These calculated values have been blurred a little, so none is exact

| compound | space group | case | functional | remark | E_bind (energy cost of separating the pair) for Fermi level at the conduction band minimum [eV] |
|---|---|---|---|---|---|
| monoclinic HfO2 | P21/c | Sn on Hf's site next to interstitial O | approximate HSE06 | the host may rearrange around Sn_Hf–O_i(-4) | -0.31 |